Estimated by a model fitted to DFT

Crystal & Space group & System & Theory & Remark & Result \\
\hline
monoclinic HfO2 & P21/c & As on O's site next to Y on Hf's site & surrogate HSE06 & shallow levels aren't counted & +1/0 ionization level above the VBM 2.44 eV \\
wurtzite GaN & - & Ca at a site normally held by Ga next to the La_Ga substitutional defect & ML-HSE06 & shallow levels aren't counted & +1/0 level, VBM-referenced 0.22 eV \\
monoclinic ZrO2 & P21/c & nearest-neighbor pair of Mo on the Zr site and a Ga_Zr substitution & estimated HSE06 & shallow levels aren't counted & +1/0 thermodynamic level (from VBM) 3.01 eV \\
wurtzite AlN & - & As_N substitutional defect with interstitial Na as its nearest neighbour & ML-HSE06 & shallow levels aren't counted & +1/-1 ionization level above the VBM 5.26 eV \\
4H-SiC & - & O_C-Te_C complex & ML-predicted HSE06 & shallow levels aren't counted & ε(+4/+2) − E_V 0.78 eV \\